These notes report only estimates from a machine-learned model of what the named methods would give, not calculations or measurements. Some random noise has been added.

For the N interstitial and Zn substituting for Hf side by side in HfSiO4 (I41/amd) (remark: all defects neutral), the binding energy at the ML-predicted HSE06 level of theory is 2.4 eV.
If you need the defect-defect binding energy for interstitial C with N occupying one Se site as its nearest neighbour in zinc-blende ZnSe (remark: all defects neutral), ML-predicted HSE06 gives 4.0 eV.
Applied to Mg substituting for Si at the boundary between SiGe(110) and a film of Pd2Si (remark: an idealized interface), ML-predicted r2SCAN gives the segregation energy (energy change on moving the dopant from inside the semiconductor to its most stable interface site) as -2.1 eV.
The ML-predicted r2SCAN result for the interfacial dopant segregation energy of an extra Zr atom between lattice sites at the plane of contact between K and Si(111) (remark: an idealized interface) is -1.6 eV.
Our ML-predicted HSE06 estimate of the binding energy for a complex of substitutional Sb on the Si site and an extra O atom between lattice sites at nearest-neighbour separation in SiGe, ordered as zinc blende (the real alloy is random) (remark: all defects neutral) is 0.6 eV.
The ML-predicted r2SCAN functional places the segregation energy per atom (most stable interface position minus a position inside the semiconductor) for one Ru atom in an interstitial position at the interface between LaGa2 and Si(110) (remark: an idealized interface) at -2.27 eV.
Method: ML-predicted r2SCAN; property: interface segregation energy (lowest-energy interface site minus semiconductor bulk site); structure: a single Cu interstitial located at the Ge(001)/YPd3 boundary (remark: an idealized interface); value: about -1.3 eV.
Next is the defect in germanium made by adding an interstitial N atom to the vacancy-centred BiV cluster, where ML-predicted HSE06 puts the interstitial trapping energy (energy before capture minus energy after, neutral charge states throughout) at 2.9 eV.
The ML-predicted HSE06 functional places the neutral complex binding energy for a defect pair in germanium with Sr at a site normally held by Ge next to F on a host lattice site at 3.6 eV.
For the relaxed separation work (lower of the values for leaving the impurity on the film or on the substrate) of an overlayer of CuAu(101) on Zr-ended aluminium diboride-type ZrB2(0001) with 9.0e14 atoms/cm² of Cl at the buried interface (remark: not checked against measurements), ML-predicted r2SCAN yields about 0.0 J/m2.
